ML estimates for known or invented materials:

compound; symmetry; functional; result
I-43d Bi4Si3O12(110)/P-4m2 AlGaAs2(112) [zincblende (110)] interface; -; ML-r²SCAN+rVV10; smallest cross-interface atomic separation 1.76 angstrom
Ba3Cu4Sn4; Immm; ML-r2SCAN; Fermi-level DOS including spin-orbit effects 0.527 per eV per atom
triclinic C16H14N4O2S; P-1, No. 2; ML-r2SCAN; vibrational contribution to the free energy at 1000 K 44 meV atom⁻¹
triclinic Hf3Fe3Si2Pd3Ru; P-1, No. 2; ML-r2SCAN; average acoustic velocity 2.94 km s⁻¹